Zr$_{0.74}$Ta$_{0.26}$O$_{2.13}$ glass; ML-r²SCAN with HSE06's shift (remark: a learned potential made the glass; this method failed a lab check); estimated Tauc gap: 4.87 eV
Mn$_3$Zr$_3$Cu$_2$Au [I4mm]; ML-r2SCAN meta-GGA; shear modulus: 50 GPa
tantalum titanium oxynitride glass (Ti/(Ta+Ti) = 0.07, N/(N+O) = 0.6); ML-r²SCAN+rVV10 (remark: a learned potential made the glass); density: 8.86 g/cm³
NaSrMgZn$_2$Sb$_3$ [P2$_1$], Va$_{Sb}$ defect, defect formation energy minimized over growth conditions; ML-r²SCAN+rVV10 with HSE06 band edges (remark: further charges may be stable); formation energy with Fermi level in mid gap: 1.91 eV